Estimated by a model fitted to DFT

ML-estimated r2SCAN predicts that Ti diffusing interstitially in 4H-carborundum (q = +4) has a migration barrier of 2.43 eV.
ML-r2SCAN predicts that B diffusing interstitially in bulk 2H-tungsten(IV) selenide (q = +1) has a migration barrier of 1.04 eV.
ML-r2SCAN gives F-vacancy-assisted migration of F-site Se in orthorhombic yttrium(III) fluoride (q = -2) a migration barrier of 2.33 eV.
estimated r2SCAN gives Fe diffusing interstitially in anatase titanium(IV) oxide (q = +4) a migration barrier of 1.01 eV.
surrogate r2SCAN gives Ag diffusing interstitially in monoclinic zirconium oxide (q = 0) a migration barrier of 2.03 eV.
ML-HSE06 predicts that Ti migration by the interstitial mechanism in CdTe (space group F-43m) (zinc-blende, charge +3) has a migration barrier of 1.27 eV.
surrogate r2SCAN gives Mo diffusing interstitially in bixbyite indium sesquioxide (q = +4) a migration barrier of 1.8 eV.
ML-estimated r2SCAN predicts that Fe diffusing interstitially in rutile germanium oxide (q = +1) has a migration barrier of 0.33 eV.
ML-estimated HSE06 gives La diffusing interstitially in elemental silicon (q = +1) a migration barrier of 1.5 eV.
ML-predicted r2SCAN predicts that Au diffusing interstitially in rhombohedral lanthanum aluminum oxide (q = +3) has a migration barrier of 2.08 eV.
estimated r2SCAN predicts that Zn-vacancy-assisted migration of Zn-site Al in zinc blende ZnS (q = -1) has a migration barrier of 1.72 eV.
estimated r2SCAN gives Co diffusing interstitially in polar orthorhombic hafnium dioxide (q = +2) a migration barrier of 2.73 eV.